Values estimated by a neural network for possibly hypothetical materials:

CeNiGe (space group P63/mmc); ML-DFT (r2SCAN); bulk-to-shear modulus ratio: 2.70
Ta2Ba4O9 (space group P-3m1, No. 164); ML-r2SCAN shifted to the HSE06 gap; estimated onset–gap separation (E_onset − E_gap): 0.307 eV
Rb2H2Se (space group I4/mmm); ML-DFT (r2SCAN); electron effective mass along c: 0.60 m_e
TiN(001) on TiO2-ended SrTiO3(001) (cubic perovskite structure); ML-r2SCAN+rVV10 (remark: this method failed a lab check); equilibrium wetting angle θeq: 94 degrees
In(TeO3)F (space group P21/c); ML-r2SCAN+rVV10; energy separation to the next conduction band: 0.07 eV
ordered Mg0.5Zn0.5Au3 (space group C2/m, No. 12); ML-DFT (r2SCAN); real part of the dielectric function at 633 nm: -15.3
BiNi2Te3 (space group P-3m1); ML-r2SCAN+rVV10; imaginary part of the dielectric constant due to interband transitions at 0.75 eV: 58
beryllia(001) surface (space group P4_2/mnm, No. 136); ML-DFT (r2SCAN); estimated surface electronic gap: 6.29 eV